All results below come from a machine-learned surrogate that estimates what the named method would give; none is a calculation or measurement. Some random noise has been added.

In the case of a defect pair in SiGe with a single Al atom replacing Si next to a single N atom replacing Si, the neutral complex binding energy from ML-predicted HSE06 is 1.3 eV.
For reference, the ML-predicted HSE06 cluster binding energy (isolated neutral vacancy and dopants minus the neutral cluster) for a vacancy decorated with one In and two Al on adjacent substitutional sites in germanium is about 1.9 eV.
Here the pair dissociation energy (energy needed to split the neutral pair into isolated neutral defects) for the nearest-neighbour pair of a single Pd interstitial and the Pd_Al substitutional defect in θ-Al2O3 is given by ML-predicted HSE06 as 1.8 eV.
Modelling the Sb/Ge(110) heterointerface hosting a single Mg atom replacing Ge (remark: an idealized interface) with ML-predicted r2SCAN, one finds that the segregation energy (final minus initial energy as the dopant leaves the semiconductor interior for the best interface site) is -0.9 eV.
With exchange and correlation described by ML-predicted r2SCAN+rVV10, the impurity-modified work of separation for Tl(0001) bonded to Al-ended AlB2(0001) (aluminium diboride structure) with an amount of H equivalent to 0.43 ML in between (remark: this method has passed no lab check, and failed one on pairs that react) is about 0.8 J/m2.
ML-predicted r2SCAN interfacial segregation energy for one Al atom in place of a host Si atom at the plane of contact between Cr3Si and Si(110) (remark: an idealized interface): -1.67 eV.
The bulk-to-interface segregation energy for Sn occupying one Ge site at the Zr3Si2/Ge(110) interface (remark: an idealized interface), according to ML-predicted r2SCAN, is about -0.8 eV.
If you need the interfacial segregation energy for one Al atom in place of a host Si atom at the boundary between Si(110) and a film of TaGe2 (CrSi2 type) (remark: an idealized interface), ML-predicted r2SCAN gives -1.55 eV.
The ML-predicted HSE06 data give the binding energy (energy released when two neutral defects form a neutral pair) for substitutional C on the Ce site adjacent to Bi occupying one O site in CeO2 as 7.8 eV.
Evaluating the sequential binding energy (energy with which the preformed neutral cluster holds one further neutral interstitial) for the complex formed when an interstitial Au atom joins the Be2V complex in Si (Fd-3m) with ML-predicted HSE06 gives 4.9 eV.
Next is the nearest-neighbour configuration of an interstitial Mo atom and interstitial Ni in Si, where ML-predicted HSE06 puts the binding energy (separated minus paired, all defects neutral) at 0.96 eV.
The predicted neutral-pair binding energy (positive when the pair is more stable than its separate neutral parts) for a vacancy on the O sublattice next to substitutional Ru on the La site in rhombohedral LaAlO3, using ML-predicted HSE06, is about 1.94 eV.
Estimated segregation energy (energy change on moving the dopant from inside the semiconductor to its most stable interface site) for interstitial Zn at an interface site in the K (bcc)/Si(001) stack (remark: an idealized interface) (ML-predicted r2SCAN): about -1.4 eV.
Property: stepwise interstitial binding energy; system: Pd at an interstitial site bound to the dopant-decorated vacancy C3V in Si (Fd-3m) (remark: all defects neutral); ML-predicted HSE06 value: about 3.2 eV.
The bulk-to-interface segregation energy for the Yb (fcc)/Si(110) interface with the Hf interstitial (remark: an idealized interface), according to ML-predicted r2SCAN, is -2.9 eV.
For a system consisting of a pair of adjacent defects in θ-Al2O3 comprising Se on the O sublattice and one H atom in place of a host O atom, the ML-predicted HSE06 binding energy (cost of moving the two defects far apart, all species neutral) is -0.34 eV.
ML-predicted r2SCAN puts the segregation energy per atom (most stable interface position minus a position inside the semiconductor) for an interstitial C atom at the interface of NiSi2 on SiGe(110) (remark: an idealized interface) at -0.7 eV.
